ML-DFT (PBEsol) gives rhombohedral tungsten beryllium boride W3BeB5 (R32) a room-temperature resistivity of 14.6 μΩ-cm.
ML-r²SCAN+rVV10 with HSE06 band edges predicts that a substitutional fluorine impurity at the tellurium site in monoclinic silver cadmium lutetium telluride AgCdLuTe3 (Cm) (in the growth limit that most favours this defect) (remark: further charges may be stable) has a formation energy (EF = Eg/2) of 1.96 eV.
ML-r2SCAN meta-GGA gives Ag2ZnSb2S5 (C2221) an E_f of -0.36 eV/atom.
ML-r2SCAN meta-GGA predicts that monoclinic Y3CF (C2/m) has an estimated VBM–CBM gap of 0.00 eV.